At the ML-r²SCAN level, Ca₂PtTi (P4/mmm) shows a reflectance at 450 nm of 47.5 %.
According to ML-r²SCAN, Y₈C₃N₄ (R3̄m) has a reflectance at 450 nm of 26.3 %.
At the ML-r²SCAN level, InPd₅Sn₂ (P6₃/mcm) shows a reflectance at 450 nm of 47.5 %.
At the ML-r²SCAN level, LaPt5P3 (Cmcm) shows a reflectance at 450 nm of 44.9 %.
At the ML-r²SCAN level, YAu₃ (Pmmn) shows a reflectance at 450 nm of 45.8 %.
According to ML-r²SCAN, Ti₄W₈Au₃ (I4mm) has a reflectance at 450 nm of 53.8 %.
According to ML-r²SCAN, La₂Cu₂Au (Cmmm) has a reflectance at 450 nm of 41.7 %.
According to ML-r²SCAN, Y₂Pd₅Al₅ (Pmmm) has a reflectance at 450 nm of 37.7 %.
According to ML-r²SCAN+rVV10, MgLa₄Te₅ (I4/mmm) has a reflectance at 450 nm of 19.1 %.
According to ML-r²SCAN, Ti₂RuAs (P2₁/m) has a reflectance at 450 nm of 53.3 %.
At the ML-r²SCAN level, Sc₂MgSn₂ (P4/mbm) shows a reflectance at 450 nm of 47.7 %.
According to ML-r²SCAN, TaCrPt₁₄ (P4/mmm) has a reflectance at 450 nm of 63.5 %.